Machine-learning estimates, not calculations

crystal & method & remark & work of separation [J/m²] \\
\hline
Nb₃Sn(100) (Pm-3n)/ZnGa₂S₄(100) (I-4) & ML-r2SCAN+rVV10 & this method failed a lab check: work of separation & 1.97 \\
In(101) (I4/mmm)/Ba₂ZrO₄(110) (I4/mmm) & ML-r2SCAN+rVV10 & this method failed a lab check: work of separation & 0.72 \\
LuRh₂(100) (Fd-3m)/SrMnO₃(100) (Pm-3m) & ML-r2SCAN+rVV10 & this method failed a lab check: work of separation & 3.73 \\
TiRe(111) (Pm-3m)/Y₅Ge₃(0001) (P6₃/mcm) & ML-r2SCAN+rVV10 & - & 3.45 \\